At the ML-r²SCAN with HSE06 band edges level, VGe2 on Ge(111) (remark: this method failed a lab check) shows an electron barrier height of 0.65 eV.